A dilute solid solution of germanium in Mn (I$\bar{4}$3m, No. 217) was studied in ML-r2SCAN, where its solution energy E$_{sol}$ (elemental solute reference) equals -0.69 eV. Hg dissolved in Pt at 400 K was studied in ML-r2SCAN, where its free energy of solute segregation to grain boundaries equals -0.38 eV.